# Properties predicted by machine learning

crystal  symmetry  case  theory  result
Ir6TiHf(311) surface  Fm-3m  -  ML-RPBE  *CH3 adsorption energy ΔE from RPBE 0.3 eV
Ta2Ge2S(10-10) surface  P6_3/mmc  -  ML-RPBE  DFT (RPBE) adsorption energy for O* -1.1 eV
KSrRh4Si4  Imm2  (110) surface  ML-RPBE  DFT (RPBE) adsorption energy for C* 2.7 eV
BiAu2Sb(011) surface  Pmmn  -  ML-r2SCAN meta-GGA  E_ads(H) from r2SCAN 0.1 eV
Ni3MnSe4  Cm  (40-1) surface  an ML model of the study of adsorption in HSE06 (starting from r2SCAN's structures)  H adsorption energy (HSE06) 0.2 eV
PtNiCuS4(310) surface  Imma  -  an ML model of the study of adsorption in HSE06+D4 (starting from r2SCAN's structures)  H adsorption energy (HSE06+D4) -0.8 eV
Ta3AlN6(11-20) surface  R-3  -  an ML model of the study of adsorption in HSE06+D4 (starting from r2SCAN's structures)  Cl adsorption energy (HSE06+D4) -0.8 eV
Fe4NiPt4  I4/mmm  (001) surface  ML-RPBE  DFT (RPBE) adsorption energy for H* -0.2 eV
Hf4ScC5(310) surface  I4/m  -  ML-r2SCAN meta-GGA  NH3 adsorption energy (r2SCAN) -1.0 eV
cobalt monogermanide (CoGe)  P6/mmm  (0001) face  ML-r2SCAN meta-GGA  H2O adsorption energy (r2SCAN) -0.5 eV
Ga2RuZn(111) surface  Fm-3m  -  ML-r2SCAN meta-GGA  CH3 adsorption energy (r2SCAN) 0.6 eV
BeMgSe2(102) surface  I-42d  -  ML-RPBE  DFT (RPBE) adsorption energy for H* 1.6 eV